At the ML-r2SCAN level, ScTiIrCu (space group F-43m) shows a real part ε1 of the complex permittivity for 633 nm light of -3.

According to ML-r2SCAN, YRu2Zn2 (space group I4/mmm) has a real part ε1 of the complex permittivity for 633 nm light of -1.